Values estimated by a neural network for materials that may not exist

Calculations on FeGe3S8F48 in C2/m with ML-DFT (r2SCAN) yield a Poisson coefficient of 0.305.
With ML-DFT (r2SCAN), we obtain for Zr₄Ti₁₂Zn₅Rh₃ in I4mm a Poisson coefficient of 0.314.
With ML-DFT (r2SCAN), we obtain for ScHf₂Ga₉ in P4/mmm a Poisson coefficient of 0.341.
Calculations on Nb₉VW₂ in P6̄2m with ML-DFT (r2SCAN) yield a Poisson coefficient of 0.397.
Calculations on FeTaPd₄ in P4/mmm with ML-DFT (r2SCAN) yield a Poisson coefficient of 0.350.
With ML-DFT (r2SCAN), we obtain for RhZn₂ in C2/m a Poisson coefficient of 0.336.
Calculations on Mg₂HfSe₄ in Pbcm with ML-r²SCAN+rVV10 yield a Poisson coefficient of 0.288.
With ML-DFT (r2SCAN), we obtain for CrCoBi₆ in P4/mmm a Poisson coefficient of 0.338.
Calculations on Sc₇Pt₄Rh₂ in P6̄2m with ML-DFT (r2SCAN) yield a Poisson coefficient of 0.360.
Calculations on K₄Tl₂Ge₂Te₁₁ in Pnma with ML-DFT (r2SCAN) yield a Poisson coefficient of 0.265.
With ML-r²SCAN+rVV10, we obtain for Ca₃Te₂Se in Immm a Poisson coefficient of 0.227.
Calculations on Nb2Ti3Pd3 in Immm with ML-DFT (r2SCAN) yield a Poisson coefficient of 0.379.
Calculations on Tb₁₅NbAl₉Ni₈ in P2/m with ML-DFT (r2SCAN) yield a Poisson coefficient of 0.280.
With ML-DFT (r2SCAN), we obtain for MgZrPd in P4/nmm a Poisson coefficient of 0.302.
Calculations on Li6Al2Si in P-3m1 with ML-DFT (r2SCAN) yield a Poisson coefficient of 0.161.
Calculations on Bi₆BeO₄(TaO₄)₄ in P4₃ with ML-DFT (r2SCAN) yield a Poisson coefficient of 0.237.
Calculations on Y4ZnGa8Ni2Au in Amm2 with ML-DFT (r2SCAN) yield a Poisson coefficient of 0.241.
Calculations on Rb₂U₂SiO₈F₂ in I4₁/amd with ML-DFT (r2SCAN) yield a Poisson coefficient of 0.323.
With ML-DFT (r2SCAN), we obtain for LaScMg₂Pd₄ in R3̄m a Poisson coefficient of 0.374.
Calculations on Rh₃F₈ in P2₁/c with ML-DFT (r2SCAN) yield a Poisson coefficient of 0.280.
Calculations on Na₂₄AcSc₆Al₂Ga₃ in C2/m with ML-DFT (r2SCAN) yield a Poisson coefficient of 0.265.
With ML-r²SCAN+U, we obtain for GaBF6 in R-3 a Poisson coefficient of 0.115.
Calculations on Y3Al7Ga14O36 in I-42m with ML-DFT (r2SCAN) yield a Poisson coefficient of 0.300.
With ML-DFT (r2SCAN), we obtain for Ce₅Si₃ in I4/mcm a Poisson coefficient of 0.243.
With ML-DFT (r2SCAN), we obtain for MgTi₂FeCa₂Ga₂ in P4̄m2 a Poisson coefficient of 0.253.
Calculations on NbGeAsS3 in Cmc21 with ML-r²SCAN+rVV10 yield a Poisson coefficient of 0.222.
Calculations on AgPb in Pm3̄m with ML-DFT (r2SCAN) yield a Poisson coefficient of 0.437.
Calculations on Y2Sc2Ni4P5Ru in P-4m2 with ML-DFT (r2SCAN) yield a Poisson coefficient of 0.278.
Calculations on K₂UO₂(P₂O₇) in Pna2₁ with ML-DFT (r2SCAN) yield a Poisson coefficient of 0.287.
With ML-r²SCAN+U, we obtain for Sn6O5F7 in Amm2 a Poisson coefficient of 0.311.
With ML-DFT (r2SCAN), we obtain for AuZr₅In₄ in P4/mmm a Poisson coefficient of 0.292.
With ML-DFT (r2SCAN), we obtain for IrVTe₄ in Pmn2₁ a Poisson coefficient of 0.292.